All values below are estimates from a machine-learned model of what the named method would give, not calculations or measurements. Some random noise has been added.

When the Sn_Si substitutional defect at the boundary between Si(100) and a film of a-CaO (remark: an idealized interface; a learned potential made the glass) is treated with ML-r2SCAN, the segregation energy (final minus initial energy as the dopant leaves the semiconductor interior for the best interface site) is 0.0 eV.
In the ML-r2SCAN description of substitutional beryllium at the interface that Ge(110) forms with Au (remark: an idealized interface), the segregation energy (dopant energy at the best interface site minus that inside the semiconductor) is -1.3 eV.
For the segregation energy (negative when the best interface site is more stable than a site inside the semiconductor) of interstitial carbon in the interfacial region of a-Lu0.8Ti0.2O1.6/Si(100) (remark: an idealized interface; a learned potential made the glass), ML-r2SCAN yields -0.7 eV.
The ML-r2SCAN dopant segregation energy (positive if the dopant prefers the semiconductor interior to every interface site) for the boron interstitial where Mo3Ge (A15) meets Ge(110) (remark: an idealized interface) is about -2.82 eV.
Using ML-r2SCAN, we find that the energy of segregation (dopant at the optimal interface site minus dopant in the semiconductor) for magnesium occupying one Ge site at the boundary between Ge(110) and a film of NiSi (remark: an idealized interface) is -1.4 eV.
Based on ML-r2SCAN, the interface segregation energy for interstitial zirconium at the boundary between Si(100) and a film of a-HfTiO4 (remark: an idealized interface; a learned potential made the glass) is estimated at -1.0 eV.
The value we adopt for the ML-r2SCAN segregation energy (best interface site versus semiconductor bulk, negative values favour pile-up) of an interface between PtGe2 and Ge(111) containing the tellurium-on-Ge substitution (remark: an idealized interface) is -1.9 eV.
The predicted best-site segregation energy (interface minus semiconductor interior) for an extra hafnium atom between lattice sites at the buried interface of Cd-covered Si(100) (remark: an idealized interface), using ML-r2SCAN, is -1.9 eV.
Note on an extra hafnium atom between lattice sites where Cd meets Si(111) (remark: an idealized interface): bulk-to-interface segregation energy with ML-r2SCAN is about -2.0 eV.
The ML-r2SCAN value of the dopant segregation energy for the antimony-on-Si substitution in the interfacial region of a-In0.9P0.1O1.6/Si(100) (remark: an idealized interface; a learned potential made the glass) is about -0.7 eV.
At the ML-r2SCAN level, the segregation energy (minimum dopant energy over interface sites minus its energy within the semiconductor) for a single nickel interstitial located at the Si(110)/CuTe boundary (remark: an idealized interface) is about -1.5 eV.
Modelling an interstitial sodium atom at the Si(100) face beneath a layer of Hf3Ge2 (remark: an idealized interface) with ML-r2SCAN, one finds that the segregation energy (minimum dopant energy over interface sites minus its energy within the semiconductor) is -0.87 eV.
